Estimates, from a fitted model

# ML-estimated band gap [electronvolts]; ML-estimated melting point [K]
RbTi2O6 3.0, 1400
BeS0.01O0.99 [P4_2/mnm, #136] 10.0, 2500
CsBi3O5 2.7, 1100
KZrPO5 5.4, 1700
MgAg2SnS4 [Pmn2_1, #31] 2.2, 1200
FeNiP0.95V0.05O5 2.5, 1400
Bi1.8Cr0.2Te1.3Se1.7 0.23, 940
K3Sb2F9 5.2, 720